Estimates, from a fitted model

Columns: ML-estimated band gap [electron volts]; ML-estimated bulk modulus K [gigapascals]; ML-estimated volume per atom [Å³/atom]
Ce0.1O9P3Sc0.9: 6.8, 43.6, 13.93
Sr3As4B2: 1.4, 39.7, 25.8
Ca0.7Ba0.3Br2: 6.3, 22.2, 33.4
RbYGeSe4: 2.2, 22.7, 29.5
Sb2Hg4Br3: 1.5, 24.9, 30.1
LiRbSeO4: 5.4, 25.7, 16.65
Cu2Al2GeSe6: 1.8, 53, 22.4
WMgSrCaO6: 3.6, 139, 12.12
SrAg2PtS4: 1.4, 52, 21.5
CuIr2O3.87S0.13: 0.9, 180, 11.39
KYS6P2: 3.1, 25.4, 23.7
GaLaBa2Se5: 2.3, 42.5, 29.6
Mg0.9Mn0.1Cl2: 5.8, 27.3, 22.5
HfCs2Br6: 4.2, 12.6, 35.5
CsHf0.32W1.68O6: 3.5, 72, 15.75
LaSb0.25Mn0.75O3: 2.1, 142, 13.15